Machine-learning estimates, not calculations

The (Ag_C–Cl_C) defect complex in 4H-SiC was studied in ML-predicted hybrid DFT (HSE06) (remark: shallow levels aren't counted), where its transition level above valence band (+2/+1) equals 1.17 eV.
Within ML-predicted hybrid DFT (HSE06), the (Cd_La–P_La) defect complex in rhombohedral perovskite AlLaO3 is found to have a binding energy (positive if they attract) (Fermi level at the valence band's top) of 0.38 eV.
Within surrogate hybrid DFT (HSE06), the (Be_i–Cl_i) defect complex in zinc-blende AlAs (remark: shallow levels aren't counted) is found to have a transition level above valence band (+3/+1) of 0.34 eV.
The (Hf_Ga–Li_Ga) defect complex in wurtzite GaN was studied in ML-estimated hybrid DFT (HSE06), where its binding energy (positive if they attract) (between neutral defects) equals 3.36 eV.